formula	symmetry	system	functional	remark	result
orthorhombic HfGeTe$_4$ (010)/rhombohedral indium fluoride (01-12) heterojunction, lattice match 2	-	-	ML-r2SCAN+rVV10 with HSE06 band edges	-	valence offset (film less substrate) 5.75 eV
MgHgSi2Sb4	I-4	-	ML-DFT-r2SCAN	-	bulk modulus 49.9 GPa
hexagonal Ti	P6$_3$/mmc, No. 194	dilute Pt dopant	ML-DFT-r2SCAN	-	heat of solution from its element -1.80 eV
RhIrIn	Cmcm	(011) surface	ML-DFT-r2SCAN	-	work function 4.61 eV
monoclinic TiGeO$_4$	P2/c, No. 13	-	ML-DFT-r2SCAN	-	static permittivity 31.2
monoclinic CrNa$_2$H$_2$F$_8$	C2/m, No. 12	-	ML-r2SCAN+U	-	hole mass 14.8 m_e
(10-14) rhombohedral RhCr$_3$Bi$_4$O$_{12}$ surface	R3, No. 146	from the bulk band edges	ML-r2SCAN+U	-	ionization energy 4.88 eV
PbSnO3/Sr0.5Pb0.5SnO3 on SrTiO3(001)	-	-	an ML model of a dielectric-dependent hybrid with spin–orbit coupling	this method failed a lab check	electron barrier from the first layer into the second 0.23 eV